Surrogate-model predictions

* Sr(001) on Y-ended YB2(11−21) (aluminium diboride structure): ML-estimated r²SCAN+rVV10 (remark: this method has passed no lab check, and failed one on pairs that react) W_sep 1.05 J m⁻²
* NiAl (110) deposited on Al2O3 (11−20) (corundum type): ML-estimated r²SCAN+rVV10 (remark: this method failed a lab check: a work of adhesion's change between two substrates) W_sep 1.8 J m⁻²
* Ti (0001) deposited on rock salt-type NbC (110): ML-estimated r²SCAN+rVV10 (remark: this method has passed no lab check, and failed one on pairs that react) W_sep 5.48 J m⁻²
* film of LiTl (100) on AlPO4 (0001): ML-estimated r²SCAN+rVV10 (remark: this method failed a lab check: work of separation) W_sep 1.84 J m⁻²
* film of Ba2ZnSb2 (010) on FeAs2 (010): ML-estimated r²SCAN+rVV10 W_sep 0.62 J m⁻²
* Cmcm Nb2B3(010) on P63/mmc CuS(0001): ML-estimated r²SCAN+rVV10 W_sep 3.55 J m⁻²
* W (110) deposited on SiC (11−20) (4H type): ML-estimated r²SCAN+rVV10 (remark: this method failed its lab check) W_sep 4.27 J m⁻²
* film of cubic SrZrO3 (100) on CdGeAs2 (100): ML-estimated r²SCAN+rVV10 W_sep 1.19 J m⁻²
* film of Ni3Ge (100) on BaAg5 (11-21): ML-estimated r²SCAN+rVV10 W_sep 2.77 J m⁻²
* P3121 AlPO4(0001) on P4/mmm Ca3BN3(110): ML-estimated r²SCAN+rVV10 W_sep 2.28 J m⁻²
* film of PrBr3 (11-20) on Li3Sb (100): ML-estimated r²SCAN+rVV10 W_sep 0.5 J m⁻²
* film of PtCoO2 (0001) on Ni (110): ML-estimated r²SCAN+rVV10 W_sep 5.56 J m⁻²
* film of BPO4 (100) on AlGaN2 (010) [wurtzite (10-10)]: ML-estimated r²SCAN+rVV10 W_sep 0.53 J m⁻²
* film of Ge2As2Te5 (0001) on K2Pt (111): ML-estimated r²SCAN+rVV10 W_sep 0.35 J m⁻²
* film of TiSi2 (001) [Fddd] on MgO2H2 (0001): ML-estimated r²SCAN+rVV10 (remark: this method failed a lab check: work of separation) W_sep 0.44 J m⁻²
* film of Ti6O (0001) on TiC (100): ML-estimated r²SCAN+rVV10 W_sep 3.95 J m⁻²
* film of monoclinic HfO2 (10-1) on Lu2Ti2O7 (110): ML-estimated r²SCAN+rVV10 W_sep 1.97 J m⁻²
* Cmcm YGe(111) on P63/mmc Tc(10-10): ML-estimated r²SCAN+rVV10 W_sep 3.21 J m⁻²
* film of Sr2Nb5O9 (001) on cubic TaN (100): ML-estimated r²SCAN+rVV10 W_sep 1.33 J m⁻²
* film of NbGe2 (10-11) on As2Te3 (001): ML-estimated r²SCAN+rVV10 (remark: this method failed a lab check: work of separation) W_sep 1.22 J m⁻²
* P4/mbm Mo3B2(100) on Fm-3m Cu(111): ML-estimated r²SCAN+rVV10 W_sep 3.98 J m⁻²
* film of TaSi2 (0001) on Ta4N5 (100): ML-estimated r²SCAN+rVV10 W_sep 2.94 J m⁻²
* film of YPt3 (110) on Zr (0001): ML-estimated r²SCAN+rVV10 W_sep 5.62 J m⁻²
* film of RuO2 (110) on bcc W (111): ML-estimated r²SCAN+rVV10 W_sep 4.27 J m⁻²
* P4/mbm Ta3B2(100) on P63/mmc Ho(10-10): ML-estimated r²SCAN+rVV10 W_sep 3.85 J m⁻²
* film of Ir3Si4 (100) on tetragonal GeO2 (110): ML-estimated r²SCAN+rVV10 (remark: this method failed a lab check: work of separation) W_sep 1.83 J m⁻²
* film of LaS (100) on TiO2 (100) [P4_2/mnm]: ML-estimated r²SCAN+rVV10 (remark: this method failed a lab check: work of separation) W_sep 1.55 J m⁻²
* F-43m CdTe(110) on Pnnm InS(010): ML-estimated r²SCAN+rVV10 W_sep 0.48 J m⁻²
* Pm-3m YAg(110) on Pm-3n W(100): ML-estimated r²SCAN+rVV10 W_sep 3.52 J m⁻²
* film of CaWO4 (001) on LuN (100): ML-estimated r²SCAN+rVV10 W_sep 0.8 J m⁻²
* film of Pd (110) on NiSb (10-10): ML-estimated r²SCAN+rVV10 W_sep 2.98 J m⁻²
* P42/mnm IrO2(110) on P4/mbm RbAlF4(001): ML-estimated r²SCAN+rVV10 (remark: this method failed a lab check: work of separation) W_sep 0.2 J m⁻²